Surrogate-model predictions for real and hypothetical materials:

At the ML-r2SCAN meta-GGA level, monoclinic CaNi₃O₄(OH)₃·H₂O (P2₁/c) shows a mean electron effective mass of 4.2 electron masses.
According to ML-r2SCAN+rVV10, orthorhombic sodium strontium mercury antimonide Na₂SrHgSb₂ (Pmc2₁) has a mean electron effective mass of 0.099 electron masses.
At the ML-r2SCAN+U level, monoclinic Mg(ZrO)₂(PO₄)₂ (C2) shows a mean electron effective mass of 4.1 electron masses.
At the ML-r2SCAN+U level, TlTh(PO4)2 (P-3m1) shows a mean electron effective mass of 1.19 electron masses.